Compound & Space group & Method & Lattice vibrational free energy at 100 K [meV per atom] \\
\hline
BeZnGeAsP & P1, triclinic & ML-r2SCAN & 44 \\